Compound & Symmetry & Method & Electrical resistivity at 300 K [uOhm cm] \\
\hline
InV₄GeC₂ & P-6m2, hexagonal & ML-r²SCAN & 26.3 \\
Pd₃Rh₄ & I4/mmm, tetragonal & ML-GGA-PBEsol & 10.4 \\
PdSrP & P6₃/mmc, hexagonal & ML-r²SCAN & 25.1 \\
Co₃Mn₂Ge₄ & P4₂/m, tetragonal & ML-r²SCAN & 75 \\
HgTi₃Y₂N₂ & Immm, orthorhombic & ML-PBEsol + SOC & 52 \\
FeCr₂C₂ & Cmcm, orthorhombic & ML-r²SCAN & 46.1 \\
Os₇Lu₄Ge₆ & P-31m, trigonal & ML-PBEsol + SOC & 133 \\
Ag6ZnSi & P-6m2 & ML-r²SCAN & 12.1 \\
NiCu₅ & Amm2, orthorhombic & ML-GGA-PBEsol & 2.81 \\
Zn₃Au₂Ni & P-3m1, trigonal & ML-r²SCAN & 9.3 \\
Mg2TiFe4OsPd4 & P-31m & ML-r²SCAN & 33.2 \\
Ni3Ge2 & Cmcm & ML-r²SCAN & 16.5 \\
V3Pt & Pm-3n & ML-r²SCAN & 95 \\
Zn₃Hf₂Sc & P6₃/mmc, hexagonal & ML-r²SCAN & 65 \\
GaPdTh & P-62m, hexagonal & ML-PBEsol + SOC & 49 \\
Ru₃UB₂ & P6/mmm, hexagonal & ML-r²SCAN & 39.7 \\
CuSi7Ni7Pt9 & P-62m & ML-r²SCAN & 27.1 \\
Na2Ga7Ge & P-4m2 & ML-GGA-PBEsol & 20.7 \\
SnZn₂Ag₅ & Immm, orthorhombic & ML-r²SCAN & 10.1 \\
RuGaTa₆ & R-3, rhombohedral & ML-r²SCAN & 43.6 \\
Pd₂K₂Ge & R-3m, rhombohedral & ML-PBEsol + SOC & 15.5 \\
In₅Ba & P6/mmm, hexagonal & ML-r²SCAN & 46.2 \\
Ni₂B₆Pt₉Rh & Fmm2, orthorhombic & ML-r²SCAN & 23.1 \\
AlBaGe₃ & I4mm, tetragonal & ML-r²SCAN & 19.3 \\